* CaPt4Au8 in P6/mmm: ML-r2SCAN meta-GGA bulk modulus 153 GPa
* Ga$_2$O$_3$-ZnO-SiO$_2$-WO$_3$ glass (24.2 mol% Ga$_2$O$_3$, 22.4 mol% SiO$_2$ and 12.4 mol% WO$_3$, balance ZnO): ML-r2SCAN+rVV10 (remark: a learned potential made the glass) formation energy -2.12 eV/atom
* Ni$_3$ZrO$_5$ in Cmcm: ML-r2SCAN+U hole mass 2.14 m_e
* Fe(110) deposited on Ta$_2$O$_5$(100) (B-type pentoxide type): ML-r2SCAN+rVV10 with HSE06 band edges electron barrier 1.04 eV
* PbHfO$_3$/Ba$_x$Ca$_{1-x}$TiO$_3$ (x = 0.5) interface (substrate: LaScO$_3$(001)): an ML model of a dielectric-dependent hybrid + spin-orbit coupling (remark: this method failed a lab check) electron barrier from the first layer into the second -0.66 eV
* Zn2PtIn2 in R-3m, (0001) surface: ML-RPBE adsorption energy of S by RPBE -0.35 eV
* Te$_{68}$Si$_{19}$Sb$_{13}$ glass: ML-r2SCAN+D3 (remark: a learned potential made the glass) predicted gap without tail states 1.19 eV
* Te$_{87}$As$_{13}$ glass: ML-r2SCAN+D3 (remark: a learned potential made the glass) predicted gap without tail states 0.85 eV